formula & space group & case & method & remark & result \\
\hline
tetragonal Pm$_{3}$Nb$_{2}$N$_{6}$ & I4/mmm, tetragonal & neutral nitrogen vacancy (VN), N-rich & ML-r2SCAN meta-GGA & - & defect formation energy 2.70 eV \\
cubic Ag$_{6}$ScO$_{8}$ & Fm$\bar{3}$m, cubic & - & ML-HSE06 hybrid DFT & - & predicted band-gap energy 0.00 eV \\
tetragonal CaRh$_{4}$Si$_{4}$ & I4/mmm, tetragonal & - & ML-r2SCAN meta-GGA & - & heat of formation -0.86 eV atom⁻¹ \\
Zr$_{3}$Mo/amorphous HfO$_{2}$, interfacial oxygen 4.5 nm⁻² & - & - & ML-r2SCAN meta-GGA & a learned potential made the glass & work of separation with slabs frozen at the interface geometry 3.51 J m-2 \\